Approximate values from a learned model for real and hypothetical materials

Calculations on titanium containing dissolved selenium at 750 kelvin with ML-DFT-r2SCAN yield a Gibbs free energy of grain boundary segregation of -0.58 eV.